Machine-learning estimates for known or invented materials (not simulated directly).

strontium borophosphate (SrBPO5) in P3221, O_i center, growth conditions giving the lowest defect formation energy by ML-r2SCAN with HSE06 band edges (remark: further charges may be stable) => formation energy with Fermi level in mid gap 1.21 eV
BeCoSi2As4 in P21212, V_Be center, growth conditions giving the lowest defect formation energy by ML-r2SCAN with HSE06 band edges (remark: further charges may be stable) => formation energy with Fermi level in mid gap 1.34 eV
LiAgMgSiS4 in Pc, V_S center by an ML model of the study of a defect (r2SCAN, against HSE06's band edges) (remark: further charges may be stable) => defect's formation energy in mid-gap, under the growth that favours it 2.41 eV
Ge5S6 in C2/m, V_S center, growth conditions giving the lowest defect formation energy by ML-r2SCAN+rVV10 with HSE06 band edges (remark: further charges may be stable) => formation energy with Fermi level in mid gap 1.11 eV
Ca4SnSe2Po3 in R3, interstitial H by an ML model of the study of a defect (r2SCAN, against HSE06's band edges) (remark: further charges may be stable) => defect's formation energy in mid-gap, under the growth that favours it 1.28 eV
gallium monotelluride (GaTe) in P63/mmc, B_i center, growth conditions giving the lowest defect formation energy by ML-r2SCAN+rVV10 with HSE06 band edges (remark: further charges may be stable) => formation energy with Fermi level in mid gap 3.28 eV
Y2SeS2 in Immm, V_S center, growth conditions giving the lowest defect formation energy by ML-r2SCAN with HSE06 band edges (remark: further charges may be stable) => formation energy with Fermi level in mid gap 0.85 eV
tristrontium diarsenate (Sr3(AsO4)2) in R-3m, Eu_Sr center, growth conditions giving the lowest defect formation energy by ML-r2SCAN with HSE06 band edges (remark: further charges may be stable) => formation energy with Fermi level in mid gap -0.02 eV
MgAu2F8 in P21/c, Mg_Au center, growth conditions giving the lowest defect formation energy by ML-r2SCAN with HSE06 band edges (remark: further charges may be stable) => formation energy with Fermi level in mid gap 1.46 eV
Cu2MgSiTe4 in I-42m, Sn_Si center, growth conditions giving the lowest defect formation energy by ML-r2SCAN+rVV10 with HSE06 band edges (remark: further charges may be stable) => formation energy with Fermi level in mid gap 0.38 eV
Sr5Ta4O15 in P-3m1, K_Sr center, growth conditions giving the lowest defect formation energy by ML-r2SCAN with HSE06 band edges (remark: further charges may be stable) => formation energy with Fermi level in mid gap 0.12 eV
Bi7Nb3O18 in P1, Sc_Bi center, growth conditions giving the lowest defect formation energy by ML-r2SCAN with HSE06 band edges (remark: further charges may be stable) => formation energy with Fermi level in mid gap 0.78 eV